orthorhombic LaAu₂Sb₂ (Cmcm) was studied in ML-r²SCAN, where its imaginary part of the dielectric function at 633 nm equals 18.
Within ML-r²SCAN, NaSn3Se6 (C2/m) is found to have an imaginary part of the dielectric function at 633 nm of 3.
Within ML-r²SCAN+rVV10, tetragonal Tl₂GeTe₅ (I4/mcm) is found to have an imaginary part of the dielectric function at 633 nm of 13.
Ga2CuGe (P21/m) was studied in ML-r²SCAN, where its imaginary part of the dielectric function at 633 nm equals 35.
Within ML-r²SCAN, tetragonal SrZn₂InSn (I4mm) is found to have an imaginary part of the dielectric function at 633 nm of 24.
Within ML-r²SCAN, monoclinic Zr₃RhPt₂MgIn₂ (Pm) is found to have an imaginary part of the dielectric function at 633 nm of 23.
tetragonal ScCoIrRh₂ (I4̄m2) was studied in ML-r²SCAN, where its imaginary part of the dielectric function at 633 nm equals 31.
Within ML-r²SCAN, triclinic Ca₃ZnAu (P1) is found to have an imaginary part of the dielectric function at 633 nm of 8.
Within ML-r²SCAN+rVV10, rhombohedral Y₈As₃Te₄Se (R3̄m) is found to have an imaginary part of the dielectric function at 633 nm of 5.
Within ML-r²SCAN+rVV10, tetragonal Sr₃Y₃Cu₆SeO₁₂ (I4/mmm) is found to have an imaginary part of the dielectric function at 633 nm of 1.
rhombohedral ScLa₄ZnAl₂ (R3̄m) was studied in ML-r²SCAN, where its imaginary part of the dielectric function at 633 nm equals 24.
triclinic Hf₄GeN₃ (P1) was studied in ML-r²SCAN, where its imaginary part of the dielectric function at 633 nm equals 20.
tetragonal SrMg₂Ta₂Ga₂O₈ (P4/mbm) was studied in ML-r²SCAN, where its imaginary part of the dielectric function at 633 nm equals 4.
rhombohedral In₁₆AgAu (R3̄m) was studied in ML-r²SCAN, where its imaginary part of the dielectric function at 633 nm equals 19.
Within ML-r²SCAN, AlMnFeGa (F-43m) is found to have an imaginary part of the dielectric function at 633 nm of 18.
Within ML-r²SCAN+rVV10, rhombohedral La₄SeN₂ (R3̄m) is found to have an imaginary part of the dielectric function at 633 nm of 4.